(102)-oriented tetragonal BaZnCd₂S₄ surface (I4̄2m, tetragonal); ML-r2SCAN+rVV10; IP 5.48 eV
(102)-oriented tetragonal Li₄HgTe₂ surface (P4/mmm, tetragonal); ML-r2SCAN+rVV10; IP 4.25 eV
RbSc(SO4)2 (C2/m), (010) surface; ML-r2SCAN+rVV10; IP 7.66 eV
(001)-oriented orthorhombic Cu₂NiO₃ surface (Pmmn, orthorhombic); ML-r²SCAN; IP 4.07 eV
(010)-oriented monoclinic Gd₄Hf₂Se₅S₅ surface (Pc, monoclinic); ML-r²SCAN; IP 5.89 eV
(121)-oriented tetragonal Sr₂MnIrO₆ surface (I4/m, tetragonal); ML-r2SCAN+U+rVV10; IP 5.16 eV
(100)-oriented orthorhombic BeSi₄O₉ surface (Ccc2, orthorhombic); ML-r²SCAN; IP 7.64 eV
(110)-oriented tetragonal AgCaInTe₃ surface (I4̄2d, tetragonal); ML-r2SCAN+rVV10; IP 5.55 eV
(210)-oriented tetragonal Sr₁₀Sb₁₄As₂₁I₃Cl₂ surface (P4₂, tetragonal); ML-r²SCAN; IP 4.49 eV
(110)-oriented tetragonal CsNa₂AsO₄ surface (I4̄2m, tetragonal); ML-r2SCAN+U; IP 4.87 eV
(010)-oriented orthorhombic SrV₂O₄ surface (Pmm2, orthorhombic); ML-r²SCAN; IP 2.62 eV
(0001)-oriented rhombohedral ScSiSe₃ surface (R3̄, rhombohedral); ML-r2SCAN+rVV10; IP 6.40 eV
(112̄8)-oriented hexagonal FrMgSb surface (P6₃/mmc, hexagonal); ML-r²SCAN; IP 3.20 eV
Mg3V2O8 (P21/c), (100) surface; ML-r²SCAN; IP 7.86 eV
Rb2In2As2O (C2/m), (001) surface; ML-r²SCAN; IP 3.21 eV
(101)-oriented orthorhombic YCuHfS₄ surface (Imma, orthorhombic); ML-r²SCAN; IP 4.12 eV
(100)-oriented triclinic Ba₂GeS₄ surface (P1̄, triclinic); ML-r²SCAN; IP 5.08 eV
(121)-oriented tetragonal Ca₂ReO₄ surface (I4/m, tetragonal); ML-r²SCAN; IP 4.25 eV
(112̄0)-oriented hexagonal MnO surface (P6₃mc, hexagonal); ML-r2SCAN+rVV10; IP 4.19 eV
(011)-oriented orthorhombic CsIn₂Br₃ surface (Cmcm, orthorhombic); ML-r2SCAN+rVV10; IP 4.97 eV
(011̄2)-oriented trigonal Ba₉Ca₃Si₃GeSe₂₀ surface (P3m1, trigonal); ML-r²SCAN; IP 4.42 eV
triclinic UO₂(WO₄) (P1̄, triclinic), (100) surface plane; ML-r2SCAN+rVV10; IP 8.47 eV
(001)-oriented tetragonal CdIn₄Ga₂As₄Se₄ surface (I4̄m2, tetragonal); ML-r2SCAN+rVV10; IP 5.15 eV
InAlN2 (R3m), (11-20) surface; ML-r²SCAN; IP 5.36 eV
(100)-oriented tetragonal Rb₂LiF₅ surface (I4mm, tetragonal); ML-r2SCAN+rVV10; IP 7.41 eV
(001)-oriented tetragonal Ag₃VTe₄ surface (I4̄c2, tetragonal); ML-r²SCAN; IP 4.85 eV
Sr2NbN3 (Ima2), (010) surface; ML-r2SCAN+rVV10; IP 2.49 eV
(110)-oriented cubic Mg₂NH surface (Fd3̄, cubic); ML-r²SCAN; IP 4.21 eV
(100)-oriented orthorhombic MnGeO₄ surface (Pmma, orthorhombic); ML-r2SCAN+rVV10; IP 7.67 eV
(100)-oriented monoclinic SrSnO₂ surface (P2₁/c, monoclinic); ML-r²SCAN; IP 5.25 eV
(100)-oriented tetragonal Al₂SnSe surface (I4̄2d, tetragonal); ML-r2SCAN+rVV10; IP 4.91 eV
(001)-oriented monoclinic SH surface (C2/m, monoclinic); ML-r2SCAN+rVV10; IP 5.62 eV